## Cs2Li2USe4O9 (P-1)
ML-r2SCAN results
phonon contribution to the static permittivity: 4.6

## Cu$_2$SiS$_3$(010) grown on rhombohedral LaAlO$_3$(11$\bar{2}$0)
ML-r2SCAN+rVV10 results
interface dipole potential step ΔV: 1.75 eV

## AgSnP2Se6 (C2)
ML-r2SCAN+rVV10 results
E$_{coh}$ (SOC): 3.14 eV per atom

## In6S7 (P21/m), Br on S's site
ML-HSE06 results
remark: further charges may be stable
(+/0) charge transition level below the CBM: 0.00 eV